ML estimates for known or invented materials

crystal & symmetry & method & maximum phonon gap [cm^-1] \\
\hline
NbO$_{2}$F & Pnma & ML-r²SCAN+rVV10 & 90 \\
Li2Mn3CdF12 & P2 & ML-r²SCAN+U & 16 \\
rubidium lanthanum vanadium oxide (Rb$_{3}$LaV$_{2}$O$_{8}$) & P2$_{1}$/m & ML-DFT (r2SCAN) & 306 \\
Al$_{4}$Ti$_{8}$C$_{3}$O & P-3m1 & ML-DFT (r2SCAN) & 128 \\
strontium calcium mercury oxide (Sr$_{8}$Ca$_{7}$HgO$_{16}$) & Fmmm & ML-DFT (r2SCAN) & 1 \\
Ti$_{2}$NbAl$_{3}$Sr$_{3}$O$_{14}$ & P321 & ML-DFT (r2SCAN) & 12 \\
strontium palladium scandium chloride (Sr$_{2}$PdScCl$_{6}$) & P2$_{1}$/c & ML-DFT (r2SCAN) & 17 \\
indium gallium silver oxide (In$_{3}$Ga$_{5}$Ag$_{6}$O$_{15}$) & Pmc2$_{1}$ & ML-DFT (r2SCAN) & 8 \\